Output of a DFT surrogate for known or invented materials (not simulated directly):

ML-r²SCAN+rVV10 with HSE06 band edges run on P2/c ScNbO4(010) on F-43m SiGe(110) finished: valence offset (film less substrate) = -4.22 eV